All values below are estimates from a machine-learned model of what the named method would give, not calculations or measurements. Some random noise has been added.

Our estimated HSE06 estimate of the binding energy (positive if bound) for neutral defects for F on C's site next to interstitial Cu in C (Fd-3m) is 7.1 eV.
The value we adopt for the estimated r²SCAN segregation energy (negative when the best interface site is more stable than a site inside the semiconductor) of a single scandium interstitial at the interface of PtGe2 on Si(110) (remark: an idealized interface) is about -3.3 eV.
With exchange and correlation described by estimated HSE06, the pairing energy (neutral pair from neutral constituents, > 0 is attractive) for a pair made of an interstitial Co atom and an interstitial Sc atom in Si-I is about 1.8 eV.
We report the estimated HSE06 incremental binding energy (separate cluster and interstitial minus the combined complex, all neutral) for chlorine at an interstitial site held at a cluster of four B substituted next to a vacancy in diamond cubic silicon (Fd-3m) as 5.14 eV.
According to estimated HSE06, the binding energy (positive if they attract) (between neutral defects) for a defect pair of Mn at an interstitial site and W at an interstitial site (Mn(i)–W(i)) in wurtzite AlN equals about 1.6 eV.
Estimated relaxed separation work (lower of the values for leaving the impurity on the film or on the substrate) for HfN(001) coated with Sn(100), with hydrogen impurities at 7.1e14 cm⁻² at the boundary (remark: not checked against measurements) (estimated r²SCAN): about 0.79 J m-2.
For interstitial Fe next to interstitial vanadium in cubic Y2O3 (Ia-3), the pair binding energy for neutral defects (> 0 is attractive) at the estimated HSE06 level of theory is 1.44 eV.
Based on estimated r²SCAN, the segregation energy (dopant energy at the best interface site minus that inside the semiconductor) for niobium at an interstitial site placed at the Mo-on-SiGe(110) interface (remark: an idealized interface) is estimated at -3.01 eV.
Within the estimated HSE06 approximation, the binding energy (positive if they attract) (between neutral defects) for the W–Se complex ($\mathrm{W_{Si}}$–$\mathrm{Se_{Si}}$) in silicon takes the value 1.93 eV.
For a substitutional arsenic atom where Er meets Si(001) (remark: an idealized interface), we find the estimated r²SCAN segregation energy (negative when the best interface site is more stable than a site inside the semiconductor) to be -1.26 eV.
Estimated interface segregation energy for a single vanadium interstitial at the interface between Sc and Ge(111) (remark: an idealized interface) (estimated r²SCAN): about -2.3 eV.
